ML estimates for materials that may not exist (not simulated directly)

We ran ML-r2SCAN on the (001) surface of Cs2CaSi4 [Fddd] and found that its ionisation energy is 2.61 eV.